# Values estimated by a neural network for materials that may not exist (not first-principles results)

Within ML-r2SCAN+rVV10, bilayer LiNb₂S₄ (remark: this method failed a lab check) is found to have an interlayer separation energy of 0.388 J/m^2.

a Pt(110) contact on KTbS₂(101̄4), fit 3 was studied in ML-r2SCAN+rVV10 with HSE06 band edges (remark: this method failed a lab check; 4f levels left out), where its electron Schottky barrier equals 1.24 eV.

Within ML-r2SCAN+rVV10, CdInO(PO4) [Pnnm] is found to have an elastic shear modulus of 38.3 GPa.

amorphous W63Si37 was studied in ML-DFT (r2SCAN) (remark: a learned potential made the glass), where its dens. equals 14.08 g/cm³.

Within ML-DFT (r2SCAN), Dy₅Pd₂Ba [I4/mcm] is found to have an elastic shear modulus of 14.1 GPa.

AuCuCdF₆ [P3̄1c] was studied in ML-DFT (r2SCAN) (remark: without LO-TO splitting), where its top zone-centre optical mode equals 440 1/cm.

K2Nb3F9 [P-1] was studied in ML-DFT (r2SCAN) (remark: without LO-TO splitting), where its top zone-centre optical mode equals 578 1/cm.

Within ML-DFT (r2SCAN), a neutral Ca vacancy in CaYIrO6 [P-31c] (Ca-rich) is found to have a ΔEf of 9.48 eV.